{"formula": "P42/mnm MoO2(101) on P42/mnm TiO2(101)", "xc": "ML-r2SCAN+rVV10 with HSE06 band edges", "remark": "this method failed a lab check", "electron barrier [eV]": 0.8}
{"formula": "K3TbCl6", "sg": "P21/c, no. 14", "xc": "ML-r²SCAN", "bulk modulus [GPa]": 18}
{"formula": "VFe6Si5", "sg": "P63/mmc, no. 194", "xc": "ML-r²SCAN", "phonon-limited resistivity at 300 K [μΩ cm]": 80}
{"formula": "TaNi2Ga on ZnSe(001)", "xc": "ML-r²SCAN", "interface energy [J/m²]": 0.9}